These calculated values have been blurred a little, so none is exact.

Going by approximate r²SCAN+rVV10 with HSE06 band edges, the Schottky barrier to the valence band for NaCl-type ThP(100) deposited on orthorhombic Rb2S3(100) (remark: this method failed a lab check: a barrier's change between two metals on one substrate) should be 2.02 eV.
For the YS/SiGe(100) interface (remark: this method failed its lab check), the approximate r²SCAN with HSE06 band edges Schottky barrier to the valence band is about 0.3 eV.
As for hexagonal Hf(0001) deposited on CrVO4-type InVO4(010) (remark: this method failed a lab check: a barrier's change between two metals on one substrate), the Schottky barrier to the valence band with approximate r²SCAN+rVV10 with HSE06 band edges comes out at about 3.34 eV.
Method: approximate r²SCAN with HSE06 band edges; property: Schottky barrier to the valence band; structure: amorphous Al2O3 covered by AlSn (remark: a learned potential made the glass; doubtful); value: about 4.62 eV.
Note on cubic Ir(100) deposited on cubic ZnTe(100) (remark: this method failed a lab check: a barrier's change between two metals on one substrate): Schottky barrier to the valence band with approximate r²SCAN+rVV10 with HSE06 band edges is 0.0 eV.
The approximate r²SCAN+rVV10 with HSE06 band edges number for the Schottky barrier to the valence band of monolayer h-BN/ZrC(100) is about 3.8 eV.
Our approximate r²SCAN with HSE06 band edges estimate of the Schottky barrier to the valence band for the TaS2/Si(100) interface (remark: this method failed its lab check) is about 1.2 eV.
Checked the approximate r²SCAN with HSE06 band edges Schottky barrier to the valence band for the V3Si/BeTe(001) interface (remark: this method failed a lab check: a barrier's change between two contacts on one III–V crystal; this method failed a lab check: a barrier's change between two nitrides or other such compounds on Si or Ge) and got 0.52 eV.
Turning to monolayer WSSe (S side down)/Cd(0001) (remark: this method failed a lab check: a barrier's change between two contacts, against spectra), the approximate r²SCAN+rVV10 with HSE06 band edges Schottky barrier to the valence band amounts to 2.28 eV.
With exchange and correlation described by approximate r²SCAN with HSE06 band edges, the Schottky barrier to the valence band for the NiAs2/Ge(100) interface (remark: this method failed its lab check) is about -0.40 eV.
Based on approximate r²SCAN+rVV10 with HSE06 band edges, the Schottky barrier to the valence band for P63/mmc Hf3Al3C5(0001) on P-3m1 La2O3(0001) (remark: this method failed a lab check: a barrier's change between two metals on one substrate) is estimated at 4.38 eV.
For reference, the approximate r²SCAN with hybrid band edges VBO (barrier for holes from the semiconductor into the insulator) for the amorphous Hf0.7B0.3O1.59N0.18/GaN heterojunction (remark: a learned potential made the glass) is about -0.1 eV.
The table lists the approximate r²SCAN with HSE06 band edges Schottky barrier to the valence band for the LaZn5/Si(100) interface (remark: this method failed its lab check) as -0.07 eV.
In approximate r²SCAN+rVV10 with HSE06 band edges, the Schottky barrier to the valence band associated with orthorhombic ZrGe2(010) deposited on sodalite-type Ca4Al6O13(100) (remark: this method failed a lab check: a barrier's change between two metals on one substrate) is about 4.50 eV.
Density functional theory with approximate r²SCAN with HSE06 band edges puts the Schottky barrier to the valence band for amorphous ZrO2 covered by largely disordered Y3Mg (remark: a learned potential made the glass; doubtful) at about 4.3 eV.
Applied to amorphous ZrO2 covered by largely disordered NiTi, with 2 O/nm² at the interface (remark: a learned potential made the glass; doubtful), approximate r²SCAN with HSE06 band edges gives the Schottky barrier to the valence band as about 4.18 eV.
The Schottky barrier to the valence band obtained with approximate r²SCAN with HSE06 band edges for the BaSi/Si(110) interface, with W segregation (remark: this method failed its lab check) is about 0.38 eV.
For the Schottky barrier to the valence band of the Hf2Si/Si(111) interface, with Cl segregation (remark: this method failed its lab check), approximate r²SCAN with HSE06 band edges yields -0.02 eV.
